Estimates only: a machine-learned model predicted what each named method would give, and no value below is a calculation or measurement. Some random noise has been added.

For HfO2 (Pca21) with C substituting for O sitting right next to substitutional Be on the Hf site, we find the estimated HSE06 neutral-pair binding energy (positive when the pair is more stable than its separate neutral parts) to be about 3.4 eV.
Within estimated HSE06, the binding energy (cost of moving the two defects far apart, all species neutral) for P occupying one Sb site adjacent to interstitial Ti in GaSb (F-43m) comes to 0.6 eV.
Method: estimated HSE06; property: defect-defect binding energy; structure: interstitial Hf immediately neighbouring a single Na atom replacing Ti in anatase TiO2 (remark: all defects neutral); value: 6.13 eV.
Turning to interstitial Pt next to the Zn_i defect in orthorhombic Si2N2O, the estimated HSE06 neutral-pair binding energy (positive when the pair is more stable than its separate neutral parts) amounts to 2.0 eV.
At the estimated HSE06 level, the defect binding energy (pair and separate parts all uncharged, positive means bound) for Pt at an interstitial site adjacent to Sc at a site normally held by Ga in crystalline InGaZnO4, with Ga and Zn ordered in rows is about -0.03 eV.
Density functional theory with estimated HSE06 puts the binding energy (energy released when two neutral defects form a neutral pair) for the Zr-on-Si substitution paired with one Mo atom in place of a host Si atom at nearest-neighbour distance in HfSiO4 (I41/amd) at 0.8 eV.
Within estimated HSE06, the binding energy (energy released when two neutral defects form a neutral pair) for Si at a site normally held by Hf in the first coordination shell of the Na_i defect in monoclinic HfO2 comes to about 2.0 eV.
Within the estimated HSE06 approximation, the binding energy (cost of moving the two defects far apart, all species neutral) for one Hf atom in an interstitial position next to substitutional Co on the W site in bulk 2H-WS2 takes the value about 3.97 eV.
The table lists the estimated HSE06 pair binding energy (neutral charge states, negative if unbound) for the nearest-neighbour configuration of Sr at a site normally held by Zn and an extra Ta atom between lattice sites in zinc-blende ZnTe as 0.9 eV.
As for an extra Co atom between lattice sites immediately neighbouring one F atom in an interstitial position in In0.5Ga0.5As, with In and Ga in alternate (001) planes (the real alloy is mostly random), the binding energy (drop in energy from two distant neutral defects to one neutral pair) with estimated HSE06 comes out at 1.0 eV.
Estimated neutral-state binding energy for substitutional As on the La site with a single Ge atom replacing La as its nearest neighbour in La2O3 (estimated HSE06): about 1.4 eV.
When a complex of the As-on-Se substitution and Cu at an interstitial site at nearest-neighbour separation in zinc-blende ZnSe is treated with estimated HSE06, the binding energy (energy released when two neutral defects form a neutral pair) is 2.4 eV.
What does estimated HSE06 give for the neutral-state binding energy of the nearest-neighbour configuration of a single Cl interstitial and substitutional Sb on the In site in In0.5Ga0.5As, with In and Ga in alternate (001) planes (the real alloy is mostly random)? about 0.18 eV.
Within the estimated HSE06 approximation, the pair stabilization energy (energy saved by combining two neutral defects into a neutral complex) for the nearest-neighbour pair of an extra Hf atom between lattice sites and Cr substituting for W in WSe2 (P63/mmc) takes the value 1.27 eV.
The predicted neutral-pair binding energy for Zr occupying one B site directly beside an interstitial Ti atom in BN (P63/mmc), using estimated HSE06, is 1.9 eV.
Using estimated HSE06, we find that the defect-pair binding energy (all species neutral, positive for attraction) for an extra F atom between lattice sites paired with one Ru atom in an interstitial position at nearest-neighbour distance in zinc-blende ZnS is 3.16 eV.
Based on estimated HSE06, the binding energy (energy released when two neutral defects form a neutral pair) for the Li_Sr substitutional defect paired with Cl at an interstitial site at nearest-neighbour distance in SrTiO3 is estimated at 2.3 eV.
